Neural-network predictions for real and hypothetical materials (not first-principles results):

ML-r²SCAN+rVV10 run on NaF(100) [Fm-3m] on a FeRh(110) [Pm-3m] substrate (remark: this method failed a lab check) finished: work of separation W_sep = 0.6 J m⁻²
ML-r²SCAN+rVV10 run on P31c Si3N4(10-10) on P4/mmm FePt(101) (remark: this method failed a lab check) finished: work of separation W_sep = 2.8 J m⁻²
ML-r²SCAN+rVV10 run on Pm-3m Ca3PN(110) on C2/m In2Si2O7(010) (remark: this method failed a lab check) finished: work of separation W_sep = 2.3 J m⁻²
ML-r²SCAN+rVV10 run on Fm-3m PbS(100) on P213 RuSi(100) (remark: this method failed a lab check) finished: work of separation W_sep = 1.6 J m⁻²
ML-r²SCAN+rVV10 run on Ca3GeO(110) [Imma] on a Pt2Si(101) [I4/mmm] substrate (remark: this method failed a lab check) finished: work of separation W_sep = 2.3 J m⁻²
ML-r²SCAN+rVV10 run on P2/c ScTaO4(110) on Fm-3m ErSb(100) (remark: this method failed a lab check) finished: work of separation W_sep = 0.9 J m⁻²
ML-r²SCAN+rVV10 run on Pm-3m KZnF3(110) on F-43m AlAs(110) (remark: this method failed a lab check) finished: work of separation W_sep = 1.4 J m⁻²
ML-r²SCAN+rVV10 run on CaWO4(001) [I4_1/a] on a SiC2N4(100) [Pn-3m] substrate (remark: this method failed a lab check) finished: work of separation W_sep = 1.0 J m⁻²
ML-r²SCAN+rVV10 run on YAg(110) [Pm-3m] on a V2AlC(0001) [P6_3/mmc] substrate (remark: this method failed a lab check) finished: work of separation W_sep = 3.2 J m⁻²
ML-r²SCAN+rVV10 run on FeCo(110) [Pm-3m] on a Gd2BiO2(001) [I4/mmm] substrate (remark: this method failed a lab check) finished: work of separation W_sep = 3.0 J m⁻²
ML-r²SCAN+rVV10 run on Cmc21 K2S3(010) on F-43m GaAs(100) (remark: this method failed a lab check) finished: work of separation W_sep = 0.7 J m⁻²
ML-r²SCAN+rVV10 run on TiAl(101) [P4/mmm] on a KLaTe2(10-14) [R-3m] substrate (remark: this method failed a lab check) finished: work of separation W_sep = 1.0 J m⁻²
ML-r²SCAN+rVV10 run on CaMg2N2(10-11) [P-3m1] on a K2PtCl6(111) [Fm-3m] substrate (remark: this method failed a lab check) finished: work of separation W_sep = 0.7 J m⁻²
ML-r²SCAN+rVV10 run on W(110) [Im-3m] on a MgB2(0001) [P6/mmm] substrate (remark: this method failed a lab check) finished: work of separation W_sep = 6.3 J m⁻²
ML-r²SCAN+rVV10 run on F-43m AlSb(100) on Pn-3m Cu2O(110) (remark: this method failed a lab check) finished: work of separation W_sep = 2.0 J m⁻²
ML-r²SCAN+rVV10 run on TaB2(0001) [P6/mmm] on a MoN(10-10) [P6_3mc] substrate, lattice match 4 (remark: this method failed a lab check) finished: work of separation W_sep = 4.8 J m⁻²
ML-r²SCAN+rVV10 run on Pca21 Bi2MoO6(120) on R3m MoS2(0001) (remark: this method failed a lab check) finished: work of separation W_sep = 0.3 J m⁻²
ML-r²SCAN+rVV10 run on BaTe3(001) [P-42_1m] on an AlSb(110) [F-43m] substrate (remark: this method failed a lab check) finished: work of separation W_sep = 0.7 J m⁻²
ML-r²SCAN+rVV10 run on Au(111) [Fm-3m] on a CuGaS2(101) [I-42d] substrate, lattice match 2 (remark: this method failed a lab check) finished: work of separation W_sep = 1.0 J m⁻²
ML-r²SCAN+rVV10 run on Ar(111) [Fm-3m] on a CdS(10-10) [P6_3mc] substrate (remark: this method failed a lab check) finished: work of separation W_sep = 0.1 J m⁻²
ML-r²SCAN+rVV10 run on LaZn(110) [Pm-3m] on a TiSi2(010) [Cmcm] substrate (remark: this method failed a lab check) finished: work of separation W_sep = 3.1 J m⁻²
ML-r²SCAN+rVV10 run on LaTe(100) [Fm-3m] on a PbCl2(001) [Pnma] substrate (remark: this method failed a lab check) finished: work of separation W_sep = 0.7 J m⁻²
ML-r²SCAN+rVV10 run on Mo5Si3(110) [I4/mcm] on a ScNi2(111) [Fd-3m] substrate (remark: this method failed a lab check) finished: work of separation W_sep = 4.5 J m⁻²
ML-r²SCAN+rVV10 run on SrHCl(001) [P4/nmm] on a CaF2(111) [Fm-3m] substrate (remark: this method failed a lab check) finished: work of separation W_sep = 0.4 J m⁻²
ML-r²SCAN+rVV10 run on RbLuS2(10-11) [R-3m] on a V2MoO8(010) [Cmm2] substrate (remark: this method failed a lab check) finished: work of separation W_sep = 1.0 J m⁻²
ML-r²SCAN+rVV10 run on ScPt(110) [Pm-3m] on a Ho2O2Se(0001) [P-3m1] substrate (remark: this method failed a lab check) finished: work of separation W_sep = 1.4 J m⁻²
ML-r²SCAN+rVV10 run on Pm-3m LaMg(110) on P-3m1 HfS2(0001) (remark: this method failed a lab check) finished: work of separation W_sep = 1.5 J m⁻²
ML-r²SCAN+rVV10 run on MoTe2(0001) [P6_3/mmc] on a Hf(10-11) [P6_3/mmc] substrate, lattice match 3 (remark: this method failed a lab check) finished: work of separation W_sep = 1.6 J m⁻²
ML-r²SCAN+rVV10 run on WSe2(0001) [P6_3/mmc] on a HfO2(110) [Pca2_1] substrate (remark: this method failed a lab check) finished: work of separation W_sep = 0.5 J m⁻²
ML-r²SCAN+rVV10 run on GaSb(110) [F-43m] on an AlInAs2(112) [P-4m2] [zincblende (110)] substrate (remark: this method failed a lab check) finished: work of separation W_sep = 1.2 J m⁻²
ML-r²SCAN+rVV10 run on AlGaAs2(100) [P-4m2] [zincblende (110)] on a Sr2NI(0001) [R-3m] substrate (remark: this method failed a lab check) finished: work of separation W_sep = 0.2 J m⁻²
ML-r²SCAN+rVV10 run on Cmcm LaRh(010) on I41/amd BaCu2O2(100) (remark: this method failed a lab check) finished: work of separation W_sep = 1.6 J m⁻²